Estimates for ideal, clean interfaces

crystal, theory, remark, ideal work of separation [J/m²]
Cu(110) (Fm3̄m)/MgI₂(0001) (P3̄m1), ML-predicted r²SCAN+rVV10, this method failed a lab check: work of separation, 0.41
CoPt(101) (P4/mmm)/ScNbO₄(010) (P2/c), ML-predicted r²SCAN+rVV10, this method failed a lab check: work of separation, 0.98
PtGe₂(110) (Pnnm)/PtGe(101) (Pnma), ML-predicted r²SCAN+rVV10, -, 1.99
Th(100) (Fm3̄m)/SrF₂(111) (Fm3̄m), ML-predicted r²SCAN+rVV10, this method failed a lab check: work of separation, 0.68